orthorhombic CaMnSnPt (Cmcm) was studied in ML-DFT (r2SCAN), where its ρ_0λ product equals 27.3 ×10⁻¹⁶ Ω m².